These calculated values have been blurred a little, so none is exact

crystal & system & method & ε(+1/-1) − E_V [eV] \\
\hline
monoclinic HfO2 & Zr substituting for Hf next to a Cu interstitial & approximate HSE06 & 5.03 \\